Machine-learning estimates, not calculations

Formula; Method; Remark; Result
Nb4O5(100) covered by PrMg(110); surrogate r²SCAN+rVV10; -; interface separation energy 2.79 J/m2
Pm-3m YMg(100) on Pmn21 Cu2MgSiS4(010); surrogate r²SCAN+rVV10; this method failed a lab check: work of separation; interface separation energy 2.59 J/m2
NiF2(100) covered by Pt(110); surrogate r²SCAN+rVV10; this method failed a lab check: work of separation; interface separation energy 0.74 J/m2
I4/mcm Zr2Si(101) on Cmcm ZrGe2(010); surrogate r²SCAN+rVV10; -; interface separation energy 3.26 J/m2
FeNi(101) covered by Pt(111); surrogate r²SCAN+rVV10; -; interface separation energy 4.85 J/m2
tetragonal PbTiO3(100) covered by AlB2-type YSi2(10-11); surrogate r²SCAN+rVV10; this method failed a lab check: work of separation; interface separation energy 1.38 J/m2
Ag2BaS2(0001) covered by CoGa3(111); surrogate r²SCAN+rVV10; this method failed a lab check: work of separation; interface separation energy 1.32 J/m2
Mg2SiO4(100) covered by TiAl(101); surrogate r²SCAN+rVV10; this method failed a lab check: work of separation; interface separation energy 1.12 J/m2
P63mc Ru7B3(10-10) on Pnma Sr3SiO(010); surrogate r²SCAN+rVV10; this method failed a lab check: work of separation; interface separation energy 2.39 J/m2
GdAlO3(100) covered by ZnGeP2(110); surrogate r²SCAN+rVV10; -; interface separation energy 1.47 J/m2
ZrB12(111) covered by YNi2(111); surrogate r²SCAN+rVV10; -; interface separation energy 5.6 J/m2
Fe(110) deposited on La2SiO5(−101) (X1 oxyorthosilicate type); surrogate r²SCAN+rVV10; this method failed a lab check: a work of adhesion's change between two substrates; work of interfacial separation per unit area 1.34 J/m2
Fddd TiSi2(111) on Pnma MoGe2(001); surrogate r²SCAN+rVV10; -; interface separation energy 3.22 J/m2
HfGe2(021) covered by PdTe(10-10); surrogate r²SCAN+rVV10; -; interface separation energy 1.35 J/m2
SnWO4(010) covered by V2AlC(0001); surrogate r²SCAN+rVV10; this method failed a lab check: work of separation; interface separation energy 1.35 J/m2
CdO(100) covered by Cu(100); surrogate r²SCAN+rVV10; this method failed a lab check: work of separation; interface separation energy 1.47 J/m2